These calculated values have been blurred a little, so none is exact

Compound, Symmetry, System, Method, Remark, "Complex binding energy ((W_Hf–V_Hf) (q = +1) formed from W_Hf (q = +2) + V_Hf (q = -1), positive means attraction) [eV]"
monoclinic HfO2, P21/c, W on Hf's site next to a vacancy of Hf, approximate HSE, the host may rearrange around W_Hf–v_Hf(+1); W_Hf–v_Hf can rearrange into a lower defect; the host may rearrange around v_Hf(-1), 0.86